# A fitted model's guesses for possibly hypothetical materials (not first-principles results)

ML-r2SCAN+rVV10 with HSE06 band edges gives a film of P6$_{3}$mc InN(10$\bar{1}$0) on F$\bar{4}$3m TaRuSb(110) a hole barrier from InN into TaRuSb of -1.01 eV.

ML-r2SCAN gives the InAlAs$_{2}$(110)–Nb$_{5}$Si$_{3}$ interface an interfacial energy of 1.31 J/m2.

ML-r2SCAN gives the (001) surface of NbMoSe2S2 in I4/mmm an E$_{vac}$ − E$_{F}$ of 5.60 eV.

ML-r2SCAN, quasi-harmonic to first order predicts that YNiGe in Pnma has an average linear CTE at 300 K (r2SCAN) of 12.2 10⁻⁶/K.

an ML model of the study of a defect (r2SCAN, against HSE06's band edges) gives the H$_\text{i}$ defect in MgTiO$_{3}$ in R$\bar{3}$ (remark: further charges may be stable) an E$_{f}$(defect) at E$_{F}$ = (E$_{V}$ + E$_{C}$)/2 for the most favorable chemical potentials of 0.39 eV.

ML-r2SCAN gives the (1$\bar{1}$2) Ta$_{3}$Zn$_{2}$Si$_{2}$N$_{3}$O$_{9}$ surface in P$\bar{1}$ (from the bulk band edges) a valence band maximum below the vacuum level of 7.00 eV.

ML-HSE06 predicts that KTl$_{2}$YBr$_{6}$ in P1 has a predicted E$_{g}$ of 4.57 eV.

ML-r2SCAN gives amorphous SiScON (24.6 at.% Si, 13.9 at.% Sc, 44.3 at.% O and 17.2 at.% N) (remark: a learned potential made the glass) an energy of formation per atom of -2.60 eV per atom.